Crystal, Symmetry, Case, Method, Remark, Result
bilayer Cu3S2O6Br2, -, -, ML-r²SCAN+rVV10, this method failed a lab check, work of separation 0.246 J/m²
Al3Sc(111) on KBr(110) (rock salt structure), -, -, ML-r²SCAN+rVV10, this method failed a lab check, work of separation 0.38 J/m²
PbAtBr2, "C2/m, #12", -, ML-r²SCAN and r²SCAN+rVV10, -, static dielectric constant 16.1
La3Cu2Pd4Cl12F6, "Immm, #71", -, ML-r²SCAN, without LO-TO splitting, highest zone-center phonon 459 cm⁻¹
Fe3Cu3Zn2, "P2, #3", -, ML-r²SCAN, -, plasma frequency 5.26 eV
Mg4Sn9Te13, I4/m, -, ML-r²SCAN, -, formation energy -0.47 eV per atom
(010)-oriented FeScTaO5 surface, "Cmc21, #36", from the bulk band edges, ML-HSE, -, ionization energy 6.28 eV
P4/ncc Sr3SiO5(101) on top of R-3m Cs2O(0001), -, -, ML-r²SCAN+rVV10 with HSE06 band edges, -, valence offset (film less substrate) -2.06 eV
ZnGe2F6, "C2/c, #15", -, ML-HSE, -, predicted band gap 5.51 eV
(110)-oriented C10H17N3O6 surface, "P-1, #2", -, ML-r²SCAN, -, surface energy 0.13 J/m²
Sc2Ti4Zn3N3, C2/c, (20-1) surface, ML-r²SCAN, -, work function 3.74 eV
Tl3VBr7, "C2, #5", -, ML-HSE, -, predicted band gap 0.69 eV
(311)-oriented Hf2FeB2 surface, "Cmmm, #65", -, ML-r²SCAN, -, work function 4.06 eV
GaN(10-10) covered by NiAs, -, -, ML-r²SCAN, -, interface energy 1.63 J/m²
RbLuZnS3, "Cmcm, #63", -, ML-r²SCANh, -, electronic permittivity 4.31
NaH2PO4, "P21/c, #14", -, ML-r²SCAN, -, static dielectric constant 5.13
LiFe(SeO4)2, "C2/m, #12", -, ML-r²SCAN+U and HSE06, -, static dielectric constant 10.3
chlorine in aluminum at 500 K, -, -, ML-r²SCAN, -, free energy of segregation to grain boundaries -1.42 eV
Bi2SnS5, "Cmc21, #36", -, ML-r²SCANh, -, static dielectric constant 37.1
Tl3SiSe3, "P-1, #2", "neutral Tl vacancy, Tl-rich", ML-r²SCAN+rVV10, -, formation energy 1.33 eV
CdSe(000-1) covered by Fe, -, -, ML-r²SCAN, -, interface energy 2.95 J/m²
Cs3TlBi2, "Ama2, #40", -, ML-r²SCAN+rVV10, -, electron effective mass 0.46 electron masses
H8C5N4, "P-1, #2", temperature: 300 K, ML-r²SCAN, -, isotopically pure lattice thermal conductivity 2.30 W/(m K)
ZnZrNb2O8, "P2, #3", -, ML-r²SCAN, -, shear modulus 56 GPa
(100)-oriented Zr4HfSnO12 surface, "P21, #4", -, ML-r²SCAN, -, surface energy 1.43 J/m²
glassy Ti13Sb12Te33Se42 (at.%), -, -, an ML model of a learned potential, -, density 5.08 g/cm³
Pb(100)/1L-GeS, -, -, ML-r²SCAN+rVV10, -, unrelaxed work of separation 0.42 J/m²
RhPtAl2, "P4/mmm, #123", -, ML-r²SCAN, -, predicted band gap 0.00 eV
Ca3La2InF15, "R-3, #148", -, ML-r²SCAN+U and HSE06, -, static dielectric constant 11.5
Li4PaMn7Ni7O12, "P-6, #174", -, ML-r²SCAN, -, formation energy -1.60 eV per atom
LiBaBS3, "P21/c, #14", temperature: 300 K, ML-r²SCAN+rVV10, -, isotopically pure lattice thermal conductivity 0.98 W/(m K)
"amorphous SiO2/HfO2 with a mixed-oxide dipole layer (75% La, 25% Ba)", -, -, ML-r²SCAN, a learned potential made the glass; this method failed a lab check; the HfO2 is largely crystalline, threshold shift -0.889 V